Machine-learning estimates, not calculations

TiAl(101) grown on LaRh(010) | surrogate r2SCAN+rVV10 | ideal work of separation (W_sep): 2.22 J m-2
Cd(10-11) grown on BaAgP(10-10) | surrogate r2SCAN+rVV10 (remark: this method failed a lab check: work of separation) | ideal work of separation (W_sep): 1.17 J m-2
R-3m PdCoO2(01-12) on P-3m1 Hf2N2S(0001) | surrogate r2SCAN+rVV10 (remark: this method failed a lab check: work of separation) | ideal work of separation (W_sep): 1.94 J m-2
R3c BiAlO3(11-20) on Pnma CaTiO3(001) | surrogate r2SCAN+rVV10 | ideal work of separation (W_sep): 2.75 J m-2
P6222 NbSi2(0001) on Im-3m Nb(100) | surrogate r2SCAN+rVV10 | ideal work of separation (W_sep): 4.19 J m-2
SrMg(110) grown on NdOBr(001) | surrogate r2SCAN+rVV10 (remark: this method failed a lab check: work of separation) | ideal work of separation (W_sep): 0.36 J m-2
NiB(010) grown on PrPt2(100) | surrogate r2SCAN+rVV10 | ideal work of separation (W_sep): 2.87 J m-2
I4/mcm Fe2B(211) on Pm-3m YbIn(100) | surrogate r2SCAN+rVV10 | ideal work of separation (W_sep): 2.5 J m-2